Estimated by a model fitted to DFT

Calculations on the Ti_B-V_B pair in the -4 charge state in BAs (space group F-43m) (zinc-blende) with ML-r2SCAN yield an activation energy for migration of 3.61 eV.
With estimated r2SCAN, we obtain for Si-site Co with an adjacent Si vacancy [-2] in 4H-SiC a diffusion barrier of 3.1 eV.
Calculations on the interstitial Sn atom with charge +4 in GaAs (zinc-blende) with ML-predicted r2SCAN yield a diffusion barrier of 1.76 eV.
Calculations on diffusing Fe interstitials in charge state 0 in bulk 2H-WSe2 with surrogate r2SCAN yield a hopping barrier for long-range diffusion of 1.04 eV.
Calculations on Cu in interstitial configuration in charge state +3 in SnO2 (rutile) with surrogate HSE06 yield a rate-limiting migration barrier of 0.51 eV.
Calculations on mobile interstitial Nb with charge +3 in hafnon, HfSiO4 with surrogate r2SCAN yield a long-range migration barrier of 0.58 eV.
Calculations on interstitial Fe atoms in charge state +3 in GeO2 (space group P42/mnm) (rutile) with ML-HSE06 yield a migration barrier of 0.72 eV.
Calculations on the interstitial Ni atom carrying total charge 0 in LaAlO3 (space group R-3c) (rhombohedral) with ML-r2SCAN yield an energy barrier for diffusion (excluding formation) of 1.23 eV.